Properties predicted by machine learning for possibly hypothetical materials (not calculations):

We ran ML-DFT-HSE06 on NiPSe (Pbcn) and found that its RI is 3.46.
We ran ML-r2SCAN and r2SCAN+rVV10 on NaSr2Br5 (C2/m) and found that its RI is 1.71.
When NiO$_6$Sb$_2$Sn (R$\bar{3}$) is calculated with ML-DFT-HSE06, the RI is 2.21.
When AgNiFeH6 (P-31c) is calculated with ML-r2SCAN+U and HSE06, the RI is 2.78.
When AlB$_5$Li$_2$O$_{10}$ (P$\bar{6}$m2) is calculated with ML-r2SCAN, of the electrons alone, at long wavelengths, the RI is 1.557.
When BaGeOF4 (Pbcn) is calculated with ML-HSE06, of the electrons alone, at long wavelengths, the RI is 1.563.
When O$_{36}$PtSr$_{13}$V$_{12}$ (P1) is calculated with ML-DFT-r2SCAN, the RI is 2.93.
We ran ML-DFT-HSE06 on H$_3$N$_2$NaO$_3$Sn$_2$ (P2$_1$/m) and found that its RI is 1.89.